compound & symmetry & theory & bulk modulus B0 [GPa] \\
\hline
InGe6Te8 & R-3 & ML-r2SCAN+rVV10 & 23.6 \\